Estimates for ideal, clean interfaces

ML-predicted r2SCAN+rVV10 run on Pm-3m ZrRh3(110) on Fm-3m LaSb(100) finished: work of separation = 2.7 J/m²